Learned estimates of DFT results for real and hypothetical materials:

We ran ML-r²SCAN on La2PtAs2 (P63mc) and found that its reflectivity at the bottom of the spectral dip is 35 %.